Surrogate-model predictions

compound  method  remark  ideal work of separation [J/m2]
Fm-3m Ir(110) on I4/mmm Sm2O2Te(103)  ML-r2SCAN+rVV10  this method failed a lab check: work of separation  2.17
Y(0001) on TiSi(001) (FeB structure)  ML-r2SCAN+rVV10  this method has passed no lab check, and failed one on pairs that react  2.77